1. La₂AgGaS₅ (Cmc2₁, No. 36), O replacing S (O_S), growth conditions most conducive to defect formation: ML-r2SCAN with HSE06 band edges (remark: further charges may be stable) ΔHf (EF = E_VBM + Eg/2) 1.1 eV
2. Ca5Ga6O14 (Cmc21), As on O's site, in the growth that favours it most: ML-r2SCAN with HSE06 band edges (remark: further charges may be stable) ΔHf (EF = E_VBM + Eg/2) 2.2 eV
3. Cu₂MoO₄ (P-1, No. 2), N replacing O (N_O), growth conditions most conducive to defect formation: ML-r2SCAN with HSE06 band edges (remark: further charges may be stable) ΔHf (EF = E_VBM + Eg/2) 2.5 eV
4. Li₉CrN₅ (P-1, No. 2), Cr self-interstitial (Crᵢ), growth conditions most conducive to defect formation: ML-r2SCAN with HSE06 band edges (remark: further charges may be stable) ΔHf (EF = E_VBM + Eg/2) 2.6 eV
5. CdSb₂Se₂S₂ (Pnma, No. 62), N replacing Sb (N_Sb): an ML model of the study of a defect (r2SCAN+rVV10, against HSE06's band edges) (remark: further charges may be stable) defect formation energy (DFE) with EF at the center of the band gap, under defect-favoring growth conditions 2.7 eV
6. Ba₄PdSe₃ (Pm-3m, No. 221), Sr replacing Ba (Sr_Ba), growth conditions most conducive to defect formation: ML-r2SCAN+rVV10 with HSE06 band edges (remark: further charges may be stable) ΔHf (EF = E_VBM + Eg/2) 0.1 eV
7. Ag2BeGeS4 (I-4), Rh on Ge's site, in the growth that favours it most: ML-r2SCAN with HSE06 band edges (remark: further charges may be stable) ΔHf (EF = E_VBM + Eg/2) 1.8 eV
8. Na₃Tm₂InSe₆ (C2/m, No. 12), Mg replacing Tm (Mg_Tm), growth conditions most conducive to defect formation: ML-r2SCAN+rVV10 with HSE06 band edges (remark: further charges may be stable) ΔHf (EF = E_VBM + Eg/2) -0.1 eV
9. Ba₂Ca₄Mo₃S₁₅ (C2/c, No. 15), Nb replacing Mo (Nb_Mo): an ML model of the study of a defect (r2SCAN, against HSE06's band edges, with one trapped carrier's self-interaction removed) (remark: further charges may be stable) defect formation energy (DFE) with EF at the center of the band gap, under defect-favoring growth conditions 0.8 eV
10. ReB₃O₈ (Amm2, No. 38), K interstitial defect (Kᵢ): an ML model of the study of a defect (r2SCAN, against HSE06's band edges) (remark: further charges may be stable) defect formation energy (DFE) with EF at the center of the band gap, under defect-favoring growth conditions 0.5 eV
11. MgIn₄P₄Se (R3m, No. 160), vacancy on the Mg sublattice (V_Mg), growth conditions most conducive to defect formation: ML-r2SCAN+rVV10 with HSE06 band edges (remark: further charges may be stable) ΔHf (EF = E_VBM + Eg/2) 2.1 eV
12. ZnTe (R-3m, No. 166), Er replacing Zn (Er_Zn), growth conditions most conducive to defect formation: ML-r2SCAN with HSE06 band edges (remark: further charges may be stable) ΔHf (EF = E_VBM + Eg/2) 1.5 eV
13. Na₃Ca₃AlP₄ (P6₃mc, No. 186), Ni replacing Al (Ni_Al): an ML model of the study of a defect (r2SCAN, against HSE06's band edges) (remark: further charges may be stable) defect formation energy (DFE) with EF at the center of the band gap, under defect-favoring growth conditions 1.0 eV
14. Cu₂CdSnSe₃S (Cm, No. 8), vacancy on the Cu sublattice (V_Cu), growth conditions most conducive to defect formation: ML-r2SCAN+rVV10 with HSE06 band edges (remark: further charges may be stable) ΔHf (EF = E_VBM + Eg/2) 0.4 eV
15. Pu2TeS6 (C2/m), Te vacancy, in the growth that favours it most: ML-r2SCAN+rVV10 with HSE06 band edges (remark: further charges may be stable) ΔHf (EF = E_VBM + Eg/2) 1.4 eV
16. MgCd4Se5 (R3m), Mg vacancy, in the growth that favours it most: ML-r2SCAN+rVV10 with HSE06 band edges (remark: further charges may be stable) ΔHf (EF = E_VBM + Eg/2) 1.7 eV
17. C₁₅H₁₄O₂S (P-1, No. 2), Al replacing H (Al_H): an ML model of the study of a defect (r2SCAN, against HSE06's band edges, with one trapped carrier's self-interaction removed) (remark: further charges may be stable) defect formation energy (DFE) with EF at the center of the band gap, under defect-favoring growth conditions 4.6 eV
18. Mg₂Al₂Se₅ (P-3m1, No. 164), vacancy on the Se sublattice (V_Se), growth conditions most conducive to defect formation: ML-r2SCAN+rVV10 with HSE06 band edges (remark: further charges may be stable) ΔHf (EF = E_VBM + Eg/2) 0.9 eV
19. BaSiF₆ (R-3m, No. 166), F self-interstitial (Fᵢ), growth conditions most conducive to defect formation: ML-r2SCAN with HSE06 band edges (remark: further charges may be stable) ΔHf (EF = E_VBM + Eg/2) 0.9 eV
20. GaSi₃C₃N (Pm, No. 6), antisite Si on the Ga sublattice (Si_Ga), growth conditions most conducive to defect formation: ML-r2SCAN with HSE06 band edges (remark: further charges may be stable) ΔHf (EF = E_VBM + Eg/2) 0.1 eV
21. K₂Mg₃GeAs₄ (C222, No. 21), Si replacing As (Si_As), growth conditions most conducive to defect formation: ML-r2SCAN+rVV10 with HSE06 band edges (remark: further charges may be stable) ΔHf (EF = E_VBM + Eg/2) 1.8 eV
22. Ba4HfO6 (R-3c), Y on Ba's site: an ML model of the study of a defect (r2SCAN, against HSE06's band edges, with one trapped carrier's self-interaction removed) (remark: further charges may be stable) defect formation energy (DFE) with EF at the center of the band gap, under defect-favoring growth conditions -0.6 eV
23. In₃AsSe₃ (Cm, No. 8), P replacing Se (P_Se), growth conditions most conducive to defect formation: ML-r2SCAN+rVV10 with HSE06 band edges (remark: further charges may be stable) ΔHf (EF = E_VBM + Eg/2) 0.8 eV
24. LaInCo₂O₄ (P6₃/mmc, No. 194), In self-interstitial (Inᵢ), growth conditions most conducive to defect formation: ML-r2SCAN with HSE06 band edges (remark: further charges may be stable) ΔHf (EF = E_VBM + Eg/2) 1.9 eV
25. BaLaBi₂S₆ (P2₁/c, No. 14), N replacing S (N_S), growth conditions most conducive to defect formation: ML-r2SCAN+rVV10 with HSE06 band edges (remark: further charges may be stable) ΔHf (EF = E_VBM + Eg/2) 3.1 eV
26. RbMgBO₃ (C2/m, No. 12), F replacing O (F_O), growth conditions most conducive to defect formation: ML-r2SCAN with HSE06 band edges (remark: further charges may be stable) ΔHf (EF = E_VBM + Eg/2) 0.7 eV
27. LiVO₃ (R3c, No. 161), F replacing O (F_O), growth conditions most conducive to defect formation: ML-r2SCAN with HSE06 band edges (remark: further charges may be stable) ΔHf (EF = E_VBM + Eg/2) -0.4 eV
28. Hg₂ZnTe₃ (Cc, No. 9), Li replacing Hg (Li_Hg): an ML model of the study of a defect (r2SCAN+rVV10, against HSE06's band edges, with one trapped carrier's self-interaction removed) (remark: further charges may be stable) defect formation energy (DFE) with EF at the center of the band gap, under defect-favoring growth conditions 0.2 eV
29. Ca₈Y₇Bi₈GaSe₃₂ (Cm, No. 8), vacancy on the Ga sublattice (V_Ga), growth conditions most conducive to defect formation: ML-r2SCAN with HSE06 band edges (remark: further charges may be stable) ΔHf (EF = E_VBM + Eg/2) 1.2 eV
30. Mg₂HgTe₃ (Cc, No. 9), Eu replacing Hg (Eu_Hg), growth conditions most conducive to defect formation: ML-r2SCAN+rVV10 with HSE06 band edges (remark: further charges may be stable) ΔHf (EF = E_VBM + Eg/2) 1.3 eV
31. TiO₂ (Pbca, No. 61), I replacing O (I_O), growth conditions most conducive to defect formation: ML-r2SCAN with HSE06 band edges (remark: further charges may be stable) ΔHf (EF = E_VBM + Eg/2) 1.9 eV
32. CsSmSiS₄ (P2₁2₁2₁, No. 19), antisite Si on the Cs sublattice (Si_Cs), growth conditions most conducive to defect formation: ML-r2SCAN+rVV10 with HSE06 band edges (remark: further charges may be stable) ΔHf (EF = E_VBM + Eg/2) 2.4 eV